Machine-learning estimates, not calculations

According to surrogate HSE06, an extra Cl atom between lattice sites paired with the H interstitial at nearest-neighbour distance in rhombohedral perovskite LaAlO3 (remark: shallow levels aren't counted) has a transition level above valence band (0/-2) of 4.53 eV.

According to ML-estimated HSE06, the Si_O substitutional defect with Al at a site normally held by La as its nearest neighbour in hexagonal La2O3 (remark: shallow levels aren't counted) has a +4/+2 ionization level above the VBM of 2.87 eV.

According to estimated HSE06, a nearest-neighbor pair of Y replacing an Al atom and Se in place of one O atom in α-Al2O3 has an energy released by the reaction Se_O(+3) + Y_Al(+1) → Se_O–Y_Al(+4) of 0.77 eV.

According to surrogate HSE06, As on the Ge sublattice immediately neighbouring Na at an interstitial site in germanium has an energy gain upon As_Ge(+1) + Na_i(+1) → As_Ge–Na_i(+2) of -0.32 eV.

At the surrogate HSE06 level, mobile interstitial Sr in charge state +2 in SiGe, ordered as zinc blende (the real alloy is random) shows a rate-limiting migration barrier of 1.68 eV.

At the ML-HSE06 level, the Fe_Ga-Ti_Ga pair in monoclinic Ga2O3 shows a binding energy for Fe_Ga(0) + Ti_Ga(+1) → Fe_Ga–Ti_Ga(+1) of 0.05 eV.

According to ML-r2SCAN, Ta atom at an interstitial site [+1] in ZnSe (zinc-blende) has a migration barrier of 1.17 eV.

At the surrogate HSE06 level, the Be_i defect immediately neighbouring Pt occupying one C site in 4H-SiC (remark: shallow levels aren't counted) shows a (+2/+1) level measured from the valence band maximum of 1.39 eV.